compound, symmetry, functional, result
orthorhombic OsP2 (010)/orthorhombic GdGaO3 (100) interface, -, ML-r²SCAN+rVV10, interface dipole Δ 1.27 eV
C24H24Br2O2, P-1, ML-r²SCAN + SOC, magnitude of the conduction-band spin splitting 0.0 meV